| Compound | Symmetry | Method | Surface energy per unit area [J m-2] |
|---|---|---|---|
| orthorhombic Rb2Te2 (010) surface | Pbam | ML-r2SCAN+rVV10 | 0.29 |
| orthorhombic BaCo (100) surface | Cmcm | ML-DFT (r2SCAN) | 0.29 |